Calculated results with some random noise added

Within approximate HSE06, Ge on the Si site next to a F interstitial in α-quartz SiO2 (remark: Ge_Si–F_i can rearrange into a lower defect; F_i can rearrange into a lower defect) is found to have a binding energy (positive if they attract) (Ge_Si(0) + F_i(-1) → Ge_Si–F_i(-1)) of 0.29 eV. In on Hf's site next to Si on Hf's site in monoclinic HfO2 was studied in approximate HSE06 (remark: the host may rearrange around In_Hf–Si_Hf(+2); the host may rearrange around In_Hf(+1)), where its energy lowering upon pairing, In_Hf(+1) + Si_Hf(+1) → In_Hf–Si_Hf(+2) equals 0.69 eV. Within approximate HSE06, Be replacing a Ga atom paired with Zn on the Ga site in wurtzite GaN is found to have a binding energy for all-neutral constituents of 0.11 eV.